Estimates for ideal, clean interfaces

Calculations on SrS2 (112) on LaInO3 (100) with ML-r²SCAN+rVV10 yield a work of separation of 1.41 J/m². Calculations on SrGeTeO6 (0001) on Na3As (0001) with ML-r²SCAN+rVV10 yield a work of separation of 1.44 J/m². With ML-r²SCAN+rVV10, we obtain for Ti(0001) on Ti-ended Ti3AlC2(0001) (312 MAX structure) (remark: this method has passed no lab check, and failed one on pairs that react) a work of separation of 4.09 J/m². With ML-r²SCAN+rVV10, we obtain for Sn (100) on AgAlS2 (103) (remark: this method failed a lab check: work of separation) a work of separation of 0.63 J/m².